Learned estimates of DFT results for materials that may not exist:

Task: estimate the ML-r2SCAN meta-GGA result for tetragonal BaTe4In2Ga4 [I-42m, no. 121].
Answer: mn* parallel to the (001) plane 0.31 m0

Task: estimate the ML-r2SCAN meta-GGA result for cubic Ba2CeGeO6 [Fm-3m, no. 225].
Answer: E(next same-spin CB) − E(lowest CB) 0.02 eV